compound, theory, remark, elastic modulus [GPa]
amorphous aluminum tellurium silicon oxynitride (Al0.45Te0.32Si0.23O1.497N0.185), ML-r²SCAN+rVV10, a learned potential made the glass, 85
a-H0.56Al0.44 (1.827 g/cm3), ML-r²SCAN+rVV10, a learned potential made the glass, 68
amorphous In50Sb38Zr12 oxide, ML-r²SCAN+rVV10, a learned potential made the glass, 108
a-Sb0.63Se0.37, ML-r²SCAN+rVV10, a learned potential made the glass, 25.8
amorphous Fe83Hf17 oxynitride with 50% N, ML-r²SCAN+rVV10, a learned potential made the glass, 124
amorphous Sb24Se71Te5, ML-r²SCAN+rVV10, a learned potential made the glass, 17.8
a-O0.95N0.05 (3.050 g/cm3), ML-r²SCAN+rVV10, a learned potential made the glass, 271
amorphous Y88Ti12 oxynitride with 22% N, ML-r²SCAN+rVV10, a learned potential made the glass, 111